According to ML-r2SCAN+rVV10 with HSE06 band edges, the Mo(110)/YPO4(100) (zircon type) interface has an n-type Schottky barrier of 3.29 eV.
At the ML-DFT-r2SCAN level, CO in P6_3/mmc, No. 194 shows an electronic part of the relative permittivity at the r²SCAN level of 2.66.
According to ML-r2SCAN+rVV10 with HSE06 band edges, P4/mmm MnPt(110) on R-3m Bi2Te3(0001) (remark: this method failed a lab check) has an n-type Schottky barrier of -0.76 eV.
According to ML-r2SCAN+rVV10, a (101) slab of Tl2AgYBr4Cl2 in I4/mmm, No. 139 has an ionization potential of 6.44 eV.
At the ML-DFT-r2SCAN level, AgBiSe2 in I-42d (temperature: 300) shows a mean κ_lat at 300 K with no phonon–isotope scattering (r2SCAN phonon BTE) of 0.38 W/m·K.
At the ML-DFT-r2SCAN level, a (113) slab of Ba3Ru2P4 in Fdd2, No. 43 shows a work function Φ of 2.98 eV.
According to ML-r2SCAN+rVV10 with HSE06 band edges, SrMg2N2(10-11)/c-BN(110) has a hole barrier from SrMg2N2 into BN of 2.16 eV.
According to ML-r2SCAN with HSE06 band edges, Lu on ZnO(10-10) (remark: this method failed a lab check) has an n-type Schottky barrier of -0.11 eV.
At the ML-DFT-r2SCAN level, the (11-23) surface of La2Co17 in R-3m shows a γ_surf of 1.88 J m-2.
At the ML-DFT-r2SCAN level, Se in dilute solid solution in Ta in Fm-3m, No. 225 shows a dissolution energy from the elemental solute of 0.15 eV.
At the ML-r2SCAN+U on a learned potential's paths level, O migration by the vacancy mechanism in Ba4Mn3O10 in Cmce (charge: -2, path: the easiest) shows a migration barrier E_m of 0.62 eV.
At the ML-DFT-HSE06 level, the (100) surface of GaInSiS4 in I-4 (from the bulk band edges) shows an ionization potential of 6.72 eV.
At the ML-r2SCAN with HSE06 band edges level, a calcium self-interstitial in Ca2GeO4 in P2_1/c, No. 14 (in the growth that favours it most) (remark: further charges may be stable) shows an E_form (E_F at midgap) of 2.54 eV.
At the ML-r2SCAN with HSE06's shift level, 35.3Al2O3·33.6B2O3·27.6SiO2·3.4La2O3 glass (remark: a learned potential made the glass; this method failed a lab check) shows an estimated Tauc gap of 6.82 eV.
According to ML-DFT-r2SCAN, 64.8SiO2·9.9Sc2O3·16.5SrO·8.8TiO2 glass (remark: a learned potential made the glass) has an energy of formation of -3.15 eV/atom.
At the ML-DFT-r2SCAN level, a-SiO2/(In,Lu)O_x/a-HfO2 (interlayer with In:Lu = 50:50 and 10.9×10¹⁴ cations cm⁻²) (remark: a learned potential made the glass; this method failed a lab check; the HfO2 is largely crystalline) shows a threshold-voltage change (ΔV_TH) of -0.171 V.